(001) Co2Ge3O8 surface (C2/m) | ML-DFT-r2SCAN | r²SCAN ΔE_ads(H) 0.46 eV
(100) Cr3Ni surface (Pm-3n) | ML-RPBE | hydrogen adsorption energy calculated with the RPBE functional -0.72 eV
(1-21) Y8Al7SbO24 surface (P-1) | ML-DFT-r2SCAN | r²SCAN ΔE_ads(H) 0.07 eV
PtBe3 (Fm-3m), (110) surface | an ML model of the study of adsorption in HSE06+D4 (starting from r²SCAN+rVV10's structures) | HSE06+D4 adsorption energy of oxygen -2.08 eV
(01-11) Mg3In6Au2 surface (P-3m1) | an ML model of the study of adsorption in HSE06 (starting from r²SCAN's structures) | ΔE_H* (HSE06) 0.16 eV
(2-1-13) EuSn3I8 surface (R3) | ML-RPBE | sulfur adsorption energy calculated with the RPBE functional 0.20 eV
(001) RbAsSe3 surface (P21) | an ML model of the study of adsorption in HSE06 (starting from r²SCAN+rVV10's structures) | ΔE_O* (HSE06) 1.89 eV
Ag2CdGeTe4 (I-42m), (001) surface | an ML model of the study of adsorption in HSE06+D4 (starting from r²SCAN's structures) | HSE06+D4 adsorption energy of hydrogen 1.14 eV